Rough figures, taken from calculations and perturbed at random

HfZrO4 (space group Pc), Al on the Zr site paired with an Al_Zr substitution, an ordered alloy by approximate HSE06 (remark: the host may rearrange around Al_Zr–Al_Zr(0)) => binding energy in the neutral charge state 1.12 eV